Neural-network predictions for possibly hypothetical materials (not simulated directly).

Calculations on the interface between CoSc and HfO2 with ML-r²SCAN (remark: a learned potential made the glass) yield a work of adhesion Wad for rigid separation of 3.63 J m⁻².
Calculations on crystalline Pb3Sc on amorphous HfSiO4 with 7 O/nm² between them with ML-r²SCAN (remark: a learned potential made the glass) yield a work of adhesion Wad for rigid separation of 2.43 J m⁻².
With ML-r²SCAN, we obtain for the interface between CaZr and SiO2 (remark: a learned potential made the glass) a work of adhesion Wad for rigid separation of 2.83 J m⁻².
With ML-r²SCAN, we obtain for the interface between largely disordered Cd and ZrO2, with 2 O/nm² at the interface (remark: a learned potential made the glass) a work of adhesion Wad for rigid separation of 2.21 J m⁻².
Calculations on the interface between Be3W and ZrO2 with ML-r²SCAN (remark: a learned potential made the glass) yield a work of adhesion Wad for rigid separation of 3.41 J m⁻².
Calculations on the interface between Y3Ru and Al2O3 with ML-r²SCAN (remark: a learned potential made the glass) yield a work of adhesion Wad for rigid separation of 3.28 J m⁻².
With ML-r²SCAN, we obtain for the interface between Hf3Y and Al2O3 (remark: a learned potential made the glass) a work of adhesion Wad for rigid separation of 3.69 J m⁻².
With ML-r²SCAN, we obtain for the interface between Zr3Ni and HfSiO4 (remark: a learned potential made the glass) a work of adhesion Wad for rigid separation of 2.72 J m⁻².
With ML-r²SCAN, we obtain for the interface between Pt3Ag and SiO2 (remark: a learned potential made the glass) a work of adhesion Wad for rigid separation of 0.41 J m⁻².
Calculations on the interface between Tc and Al2O3 with ML-r²SCAN (remark: a learned potential made the glass) yield a work of adhesion Wad for rigid separation of 2.18 J m⁻².
With ML-r²SCAN, we obtain for La3Ta on amorphous ZrO2 (remark: a learned potential made the glass) a work of adhesion Wad for rigid separation of 3.74 J m⁻².
With ML-r²SCAN, we obtain for the interface between Ru3Mg and SiO2 (remark: a learned potential made the glass) a work of adhesion Wad for rigid separation of 1.44 J m⁻².